Rough figures, taken from calculations and perturbed at random

At the approximate HSE06 level, the Al_Si-Ti_Si complex in 4H-SiC (remark: a level of Al_Si(0) may be missing) shows a neutral-state association energy of -0.08 eV.
At the approximate HSE06 level, a complex of In in place of one Cd atom and a missing Cd atom in zinc-blende CdTe shows a binding energy (positive if they attract) (In_Cd(+1) + v_Cd(0) → In_Cd–v_Cd(+1)) of 0.59 eV.
According to approximate HSE06, the Mg_Ga-H_i pair in zinc-blende GaAs has a binding energy (positive if they attract) (between neutral defects) of 1.67 eV.
According to approximate HSE06, a complex of a Be atom occupying a Ga site and a missing As atom in In0.5Ga0.5As, with In and Ga in alternate (001) planes (the real alloy is mostly random) has an association energy for Be_Ga(-1) + v_As(+1) → Be_Ga–v_As(0) of 0.29 eV.
At the approximate HSE06 level, Zr on Ga's site next to interstitial O in monoclinic Ga2O3 shows a pair binding energy at total charge -1 of 2.27 eV.
At the approximate HSE06 level, a F atom at an interstitial site beside a B_Si substitution in diamond cubic Si shows a binding energy when E_F lies at mid-gap of 0.57 eV.
According to approximate HSE06, the Al_Hf-Mg_Hf complex in HfO2 (Pca21) has a binding energy evaluated at mid-gap of -0.01 eV.
At the approximate HSE06 level, the In_Zn-H_i complex in zinc-blende ZnSe shows a binding energy (positive if they attract) (Fermi level at the conduction band's bottom) of 0.67 eV.
At the approximate HSE06 level, a complex of substitutional silicon on the aluminum sublattice and strontium in place of one lanthanum atom in rhombohedral LaAlO3 (R-3c) shows a binding energy (positive if they attract) (Fermi level at mid-gap) of -0.27 eV.
According to approximate HSE06, B on Si's site next to C on Si's site in alpha-quartz SiO2 (P3221) has a binding energy (attraction positive) for B_Si(0) + C_Si(0) → B_Si–C_Si(0) of 1.07 eV.
According to approximate HSE06, Al on Zn's site next to Cu on Zn's site in wurtzite ZnO has a pair binding energy at total charge +1 of -0.05 eV.
At the approximate HSE06 level, the nearest-neighbour pair of the Y-on-Hf substitution and a single Ti atom replacing Hf in HfZrO4 (Pc) (an ordered alloy) shows a binding energy for Ti_Hf(0) + Y_Hf(-1) → Ti_Hf–Y_Hf(-1) of 0.46 eV.
According to approximate HSE06, the B_N-Mg_B pair in h-BN (P63/mmc) has a binding energy of the 0 complex of 3.12 eV.
According to approximate HSE06, Mg on Zn's site next to N on O's site in InGaZnO4 (P2/m) (an ordered alloy) has a charge-conserving binding energy for Mg_Zn(0) + N_O(0) → Mg_Zn–N_O(0) of -0.2 eV.
According to approximate HSE06, a nearest-neighbor pair of a B_Al substitution and B replacing an Al atom in wurtzite AlN has a fixed-charge binding energy (q = 0) of -0.09 eV.
According to approximate HSE06, C on Ge's site next to P on Ge's site in diamond-cubic Ge (Fd-3m) has a complex binding energy for total charge +1 of -0.6 eV.
At the approximate HSE06 level, Si on the Zr sublattice immediately neighbouring the Hf_Zr substitutional defect in monoclinic ZrO2 shows a fixed-charge binding energy (q = 0) of 0.1 eV.
At the approximate HSE06 level, the nearest-neighbour configuration of an empty P lattice site and H at an interstitial site in zinc-blende GaP (F-43m) (remark: v_P–H_i can rearrange into a lower defect; v_P can rearrange into a lower defect) shows a binding energy (positive if they attract) (v_P(0) + H_i(-1) → v_P–H_i(-1)) of 2.17 eV.
According to approximate HSE06, the V_Ga defect adjacent to Zn on the Ga sublattice in alpha-GaN (remark: Zn_Ga–v_Ga(-4) may not be converged; Zn_Ga–v_Ga can rearrange into a lower defect) has a binding energy (positive if they attract) (Zn_Ga(-1) + v_Ga(-3) → Zn_Ga–v_Ga(-4)) of -1.69 eV.
At the approximate HSE06 level, Ag on Zn's site next to Al on Zn's site in zinc-blende ZnS shows a binding energy with the Fermi level at the valence band's top of 0.13 eV.
At the approximate HSE06 level, Na on Sr's site next to a vacancy of O in tetragonal SrTiO3 (remark: sensitive to the host's soft mode; the perfect host can distort, which the reference lacks) shows a E_B (neutral) of 2.74 eV.
At the approximate HSE06 level, O replacing a F atom paired with a missing F atom in fluorite CaF2 shows a complex binding energy with E_F at mid-gap of 0.78 eV.
At the approximate HSE06 level, interstitial fluorine next to a H_i interstitial in zinc-blende SiGe (an ordered alloy) (remark: F_i can rearrange into a lower defect) shows an energy gain upon F_i(-1) + H_i(+1) → F_i–H_i(0) of 1.76 eV.
According to approximate HSE06, a single O atom replacing P directly beside a vacancy on the In sublattice in zinc-blende InP (F-43m) (remark: O_P–v_In can rearrange into a lower defect; v_In(0) can rearrange into a lower defect; the host may rearrange around v_In(0); v_In can rearrange into a lower defect) has a neutral complex dissociation energy of 1.92 eV.
According to approximate HSE06, a single Be vacancy next to a vacant O site in wurtzite BeO (P63mc) has a binding energy (positive if they attract) (Fermi level at mid-gap) of 2.12 eV.
At the approximate HSE06 level, C on the Al sublattice directly beside one N atom in place of a host O atom in α-Al2O3 (remark: C_Al–N_O(+4) has rearranged away from the named sites) shows a binding energy of the pair in charge state +4 of 2.85 eV.
According to approximate HSE06, a complex of Si substituting for Hf and a H interstitial in HfSiO4 (I41/amd) has a complex binding energy, Si_Hf(0) + H_i(-1) → Si_Hf–H_i(-1) of 2.92 eV.
According to approximate HSE06, a H_i interstitial beside P in place of one Si atom in β-Si3N4 (remark: some electrons of P_Si–H_i(-4) may be the host's own; P_Si–H_i(-4) may not be converged; some electrons of P_Si(-3) may be the host's own) has a binding energy for P_Si(-3) + H_i(-1) → P_Si–H_i(-4) of -0.03 eV.
At the approximate HSE06 level, a nearest-neighbor pair of interstitial H and Nb substituting for Ti in anatase TiO2 shows a binding energy of the pair in charge state +2 of -0.32 eV.